Machine-learning estimates, not calculations

When Te on O's site next to interstitial Na in alpha-quartz SiO2 [P3221] is calculated with estimated hybrid DFT (HSE06), the binding energy for p-type limit, EF = Ev (positive if bound) is -1.33 eV.
We ran surrogate hybrid DFT (HSE06) on the Be_Hf-Li_i complex in HfO2 (hafnium dioxide) [Pca2_1] and found that its binding energy for EF = Ev + Eg/2 (positive if bound) is 1.61 eV.
We ran ML-hybrid DFT (HSE06) on the K_i-Li_i complex in Ge (germanium) and found that its binding energy for K_i^+1 + Li_i^+1 -> (K_i–Li_i)^+2 (positive if bound) is -0.16 eV.
We ran ML-DFT (r2SCAN) on interstitial B diffusion in ordered crystalline indium gallium zinc oxide (q=-1) and found that its migration barrier is 1.61 eV.
When the Mg_C-Mn_i complex in C (carbon) [Fd-3m] is calculated with ML-predicted hybrid DFT (HSE06), the binding energy for Mg_C^0 + Mn_i^+2 -> (Mg_C–Mn_i)^+2 (positive if bound) is 4.09 eV.
When interstitial Ta diffusion in hexagonal lanthanum(III) oxide (q=+2) is calculated with surrogate DFT (r2SCAN), the migration barrier is 1.87 eV.
We ran ML-estimated hybrid DFT (HSE06) on Be on In's site next to a vacancy of In in bixbyite In2O3 [Ia-3] and found that its binding energy for Be_In^0 + V_In^0 -> (Be_In–V_In)^0 (positive if bound) is 1.2 eV.
We ran ML-predicted hybrid DFT (HSE06) on a complex of zinc substituting for boron and gallium substituting for nitrogen in hexagonal BN (remark: shallow levels aren't counted) and found that its (0/-1) charge transition level above the VBM is 3.76 eV.
We ran surrogate hybrid DFT (HSE06) on the Re_Al-Na_i complex in AlN (aluminium nitride) and found that its binding energy for Re_Al^+2 + Na_i^+1 -> (Re_Al–Na_i)^+3 (positive if bound) is -1.02 eV.
We ran ML-hybrid DFT (HSE06) on the Cd_Hf-N_i complex in HfZrO4 (hafnium zirconate) [Pc] (ordered alloy structure) (remark: shallow levels aren't counted) and found that its (-1/-3) charge transition level above the VBM is 3.03 eV.
We ran ML-estimated hybrid DFT (HSE06) on diffusion of the Te_N-V_N complex in β-trisilicon tetranitride (q=+2) and found that its migration barrier is 5.09 eV.
When the Ga_As-Ni_i complex in GaAs (gallium(III) arsenide) is calculated with estimated hybrid DFT (HSE06) (remark: shallow levels aren't counted), the (+1/0) charge transition level above the VBM is 0.13 eV.
We ran surrogate hybrid DFT (HSE06) on the V_Zn-Fe_i complex in ZnSe (zinc(II) selenide) and found that its binding energy for V_Zn^-2 + Fe_i^+1 -> (V_Zn–Fe_i)^-1 (positive if bound) is 1.46 eV.
When interstitial Te diffusion in InP (indium(III) phosphide) (q=+2) is calculated with ML-DFT (r2SCAN), the migration barrier is 1.23 eV.
When Fe on In's site next to Sn on In's site in CuAu-I ordered InGaAs2 [P-4m2] (an ordered alloy) is calculated with ML-hybrid DFT (HSE06) (remark: shallow levels aren't counted), the (+1/0) charge transition level above the VBM is 0.13 eV.
When Zr migration by the vacancy mechanism in GaN [P63mc] (wurtzite, on Ga's site, paired with a vacancy of Ga, charge -2) is calculated with ML-predicted hybrid DFT (HSE06), the migration barrier is 2.45 eV.
We ran surrogate hybrid DFT (HSE06) on the Cl_S-Cu_i complex in cubic zinc(II) sulfide and found that its binding energy for Cl_S^+1 + Cu_i^-1 -> (Cl_S–Cu_i)^0 (positive if bound) is 0.85 eV.
When the C_O-Ta_Si complex in sinoite (disilicon dinitride oxide) is calculated with estimated hybrid DFT (HSE06), the binding energy for C_O^-1 + Ta_Si^+1 -> (C_O–Ta_Si)^0 (positive if bound) is 1.58 eV.
We ran estimated hybrid DFT (HSE06) on the Cd_Ga-Li_Ga complex in beta-gallia [C2/m] and found that its binding energy for Cd_Ga^-1 + Li_Ga^-1 -> (Cd_Ga–Li_Ga)^-2 (positive if bound) is -0.1 eV.
We ran ML-estimated hybrid DFT (HSE06) on the B_Ge-F_Ge complex in zinc-blende SiGe [F-43m] (ordered alloy structure) and found that its binding energy for B_Ge^-1 + F_Ge^+2 -> (B_Ge–F_Ge)^+1 (positive if bound) is 0.6 eV.
We ran surrogate hybrid DFT (HSE06) on the C_i-Ni_i complex in 4H-carborundum and found that its binding energy for neutral defects (positive if bound) is 1.6 eV.
When the Ti_W-S_i complex in 2H-tungsten disulphide [P6_3/mmc] is calculated with surrogate hybrid DFT (HSE06) (remark: shallow levels aren't counted), the (-1/-2) charge transition level above the VBM is 0.71 eV.
When interstitial C diffusion in AlAs (aluminium arsenide) (q=+2) is calculated with estimated DFT (r2SCAN), the migration barrier is 0.98 eV.
We ran surrogate DFT (r2SCAN) on diffusion of the La_Ga-V_Ga complex in GaP (gallium(III) phosphide) (q=-3) and found that its migration barrier is 2.49 eV.
When diffusion of the Nb_Sc-V_Sc complex in bixbyite scandium(III) oxide (q=-1) is calculated with estimated hybrid DFT (HSE06), the migration barrier is 3.03 eV.
We ran ML-predicted hybrid DFT (HSE06) on the Ga_Zr-P_Zr complex in monoclinic zirconium oxide and found that its binding energy for Ga_Zr^+1 + P_Zr^+1 -> (Ga_Zr–P_Zr)^+2 (positive if bound) is 0.79 eV.
We ran ML-predicted hybrid DFT (HSE06) on the As_O-Ge_Al complex in theta-aluminium oxide [C2/m] (remark: shallow levels aren't counted) and found that its (+4/+3) charge transition level above the VBM is 0.49 eV.
When the Li_B-F_i complex in cubic boron monoarsenide [F-43m] is calculated with ML-hybrid DFT (HSE06) (remark: shallow levels aren't counted), the (0/-1) charge transition level above the VBM is 0.66 eV.
We ran ML-estimated hybrid DFT (HSE06) on the Ni_Mo-C_i complex in 2H-molybdenum(IV) sulfide and found that its binding energy for Ni_Mo^-2 + C_i^0 -> (Ni_Mo–C_i)^-2 (positive if bound) is 1.95 eV.
When the Cu_W-Li_W complex in 2H-tungsten(IV) selenide is calculated with ML-predicted hybrid DFT (HSE06) (remark: shallow levels aren't counted), the (-2/-3) charge transition level above the VBM is 1.2 eV.
When the Cu_Ge-S_O complex in alpha-quartz germanium oxide [P3_121] is calculated with surrogate hybrid DFT (HSE06), the binding energy for Cu_Ge^+1 + S_O^+2 -> (Cu_Ge–S_O)^+3 (positive if bound) is 4.96 eV.
When the Nb_Mg-Cu_i complex in MgO (magnesia) is calculated with ML-predicted hybrid DFT (HSE06) (remark: shallow levels aren't counted), the (+5/+4) charge transition level below the CBM is 5.09 eV.